Surrogate-model predictions

Crystal  Theory  Remark  Work of separation [J/m²]
Pm-3m HoHg(111) on Pnma IrSi(011)  ML-estimated r2SCAN+rVV10  -  3.13
cubic hafnium oxide (110) grown on CaZnF<sub>4</sub> (001)  ML-estimated r2SCAN+rVV10  -  1.37
nickel subsulfide (10-11) grown on zinc fluoride (101)  ML-estimated r2SCAN+rVV10  this method failed a lab check: work of separation  0.47
LaNi<sub>2</sub> (100) grown on samarium (0001)  ML-estimated r2SCAN+rVV10  -  2.38
Tl(0001) on IrSi(011) (MnP structure)  ML-estimated r2SCAN+rVV10  this method has passed no lab check, and failed one on pairs that react  1.47
diplatinum silicide (100) grown on PtCoO<sub>2</sub> (01-12)  ML-estimated r2SCAN+rVV10  -  2.07
Pbam Ti9Se2(010) on Pm-3m PdCu3(110)  ML-estimated r2SCAN+rVV10  -  2.72
erbium (0001) grown on aluminum phosphate (0001)  ML-estimated r2SCAN+rVV10  this method failed a lab check: work of separation  2.56
scandium monogermanide (001) grown on pentatantalum trisilicide (110)  ML-estimated r2SCAN+rVV10  -  3.07
SrHg (100) grown on molybdenum diselenide (0001)  ML-estimated r2SCAN+rVV10  this method failed a lab check: work of separation  1.16
SrAg<sub>5</sub> (0001) grown on Pm (0001)  ML-estimated r2SCAN+rVV10  -  2.25
Pm-3m FeNi3(100) on I-42d AgInS2(101)  ML-estimated r2SCAN+rVV10  this method failed a lab check: work of separation  2.53